{"compound": "Ca4Pd3Ga", "space_group": "Pmm2", "method": "ML-DFT-r2SCAN", "lowest of the three principal unscreened plasma energies [eV]": 2.40}
{"compound": "SrAgFZn2", "space_group": "Imm2", "method": "ML-DFT-r2SCAN", "lowest of the three principal unscreened plasma energies [eV]": 3.57}